Estimates, from a fitted model

# ML-estimated electron effective mass [m₀]; ML-estimated high-frequency dielectric constant; ML-estimated Debye temperature [K]; ML-estimated energy of formation [eV/atom]; ML-estimated bulk modulus [GPa]
HgNaP [#194]: 0.09 11.9 193 -0.31 39
Cd1.45In1.1Sn0.09Si0.36S4: 0.24 5.4 228 -0.76 41
AlS: 0.69 5.9 323 -1.22 32
BiYbSeO$_6$: 18 4.27 343 -1.89 120
Mg$_3$AlInO$_6$ [#166]: 0.37 3.05 598 -2.89 160
Al$_{0.1}$In$_{0.9}$N: 0.08 6.4 407 -0.22 140